Machine-learning estimates, not calculations

When the Be-Zr pair (Be_Si–Zr_Si) in zircon (ZrSiO4) is calculated with ML-predicted hybrid DFT (HSE06) (remark: shallow levels aren't counted), the (−1/−2) CTL above the VBM is 1.75 eV. When the Be-Br pair (Be_C–Br_C) in diamond (C) is calculated with estimated hybrid DFT (HSE06), the association energy (Be_C (q = -2) + Br_C (q = +1) ⇌ (Be_C-Br_C) (q = -1), positive = bound) is 4.19 eV. We ran ML-hybrid DFT (HSE06) on As on N's site next to a vacancy of Si in β-Si3N4 (P63/m) (remark: shallow levels aren't counted) and found that its (0/−1) CTL below the CBM is 3.26 eV. We ran surrogate hybrid DFT (HSE06) on the Ag-Si pair (Ag_C–Si_i) in 4H-SiC (P63mc, no. 186) and found that its association energy (neutral pair from neutral constituents, positive = bound) is 4.56 eV. When vacancy-assisted diffusion of substitutional Ti on Be sites in wurtzite BeO (P63mc, no. 186) (2- charge state) is calculated with ML-estimated DFT (r2SCAN), the migration barrier is 2.33 eV. When Be on Al's site next to interstitial Be in alpha-Al2O3 (R-3c) is calculated with ML-hybrid DFT (HSE06), the association energy (EF at the CBM, positive = bound) is 0.59 eV. When the C-Y pair (C_N–Y_B) in BN (F-43m, no. 216) is calculated with ML-predicted hybrid DFT (HSE06) (remark: shallow levels aren't counted), the (+1/0) CTL above the VBM is 1.31 eV. When Cu migration by the interstitial mechanism in CaF2 (Fm-3m) (fluorite-type, charge 0) is calculated with estimated hybrid DFT (HSE06), the migration barrier is 0.81 eV.